A: GeSb₂Ru has an ML-estimated lattice contribution to the thermal conductivity of 4.33 W/(m K).